Surrogate-model predictions

Fd3̄m ScNi₂ (111)/Im3̄m Na (110) | surrogate r²SCAN+rVV10 | interfacial work of separation: 1.43 J/m^2